Machine-learning estimates, not calculations

ML-r²SCAN+rVV10 run on nickel disilicide (110) on top of Ca3PN(110) (remark: this method failed a lab check: work of separation) finished: work of separation = 1.13 J m-2
ML-r²SCAN+rVV10 run on Pm-3m LaSn3(111) on P63/mmc K3P(10-10) (remark: this method failed a lab check: work of separation) finished: work of separation = 0.6 J m-2
ML-r²SCAN+rVV10 run on YAg(100) on top of Y3TaO7(010) (remark: this method failed a lab check: work of separation) finished: work of separation = 1.57 J m-2
ML-r²SCAN+rVV10 run on Pnma NiSi(001) on P213 PdGa(110) finished: work of separation = 3.21 J m-2
ML-r²SCAN+rVV10 run on dihafnium sulfide (0001) on top of BaMg2As2(0001) (remark: this method failed a lab check: work of separation) finished: work of separation = 1.71 J m-2
ML-r²SCAN+rVV10 run on trimolybdenum silicide (110) on top of silver copper sulfide (010) (remark: this method failed a lab check: work of separation) finished: work of separation = 3.16 J m-2
ML-r²SCAN+rVV10 run on praseodymium oxytelluride (101) on top of strontium nitride iodide (11-20) finished: work of separation = 1.04 J m-2
ML-r²SCAN+rVV10 run on Fm-3m NiSi2(111) on Fm-3m Pt(100) finished: work of separation = 4.45 J m-2
ML-r²SCAN+rVV10 run on dicobalt silicide (001) on top of tantalum diboride (10-11) finished: work of separation = 3.81 J m-2
ML-r²SCAN+rVV10 run on osmium diboride (110) (ruthenium diboride type)/cerium(001) interface (remark: this method has passed no lab check, and failed one on pairs that react) finished: work of separation = 3.9 J m-2
ML-r²SCAN+rVV10 run on Pm-3m YB6(110) on Fm-3m Ni(100) finished: work of separation = 3.6 J m-2
ML-r²SCAN+rVV10 run on zinc hexafluorostannate (01-12) on top of beryllium selenide (110) finished: work of separation = 0.76 J m-2